Estimates, from a fitted model

The ML-estimated enthalpy of formation of AuC3Cl15 lies near -0.24 eV per atom.

The ML-estimated enthalpy of formation of Hf0.83Ge0.92Sn0.08Te4 lies near -0.50 eV per atom.

The ML-estimated enthalpy of formation of YLi3F6 lies near -3.65 eV per atom.

The ML-estimated enthalpy of formation of SmH3 lies near -0.55 eV per atom.